compound & space group & case & method & remark & result \\
\hline
ZrS3 & P2_1/m, monoclinic & chlorine dopant on a sulfur site & ML-DD-RSH-CAM & further charges may be stable & transition level below conduction band (+1/0) 0.1 eV \\
Zr4FePd & P4/mcc, tetragonal & - & ML-r2SCAN & - & permittivity at 633 nm (ε1) -6 \\
Zn11AlY & C2/m, monoclinic & - & ML-r2SCAN & - & absorption of a small sphere in water (400 to 700 nm) 7.1 μm²/μm³ \\
Nb2RhSb6 & C2/m, monoclinic & - & ML-r2SCAN+rVV10 & - & reflectance (633 nm) 51 % \\